ML-r2SCAN+rVV10 with HSE06 band edges predicts that silver(111)/valentinite-type antimony trioxide (100) has an electron barrier of 1.05 eV. ML-HSE06 predicts that Rb3Lu3In2Ge5As2S11 [P2_1/m] has an electronic permittivity of 6.37. ML-r2SCAN, quasi-harmonic to first order gives KTaAs2 [P-4m2] a mean linear thermal expansion at 300 K by r2SCAN of 13.6 10⁻⁶/K. ML-HSE06 with spin–orbit coupling predicts that the InxAl1−xP (x = 0.625)/In0.375Al0.25Ga0.375As heterojunction, pseudomorphic on GaAs(001) (remark: this method failed a lab check) has a hole barrier from the first layer into the second of -0.62 eV. ML-HSE06 predicts that glassy Ge46Si7Sb6Se33S8 (remark: a learned potential made the glass) has an estimated gap without tail states of 1.67 eV. ML-r2SCAN+rVV10 predicts that AcNbO4 [P2/c] has a formation energy of -3.48 eV per atom. ML-r2SCAN+rVV10 gives Pm-3m FeCo(110) on Fm-3m LaP(100) (remark: this method failed a lab check) a work of separation of 2.19 J/m². ML-r2SCAN+rVV10 gives Hg25Te2Se20S3 [Pmm2] an estimated band gap of 0.00 eV.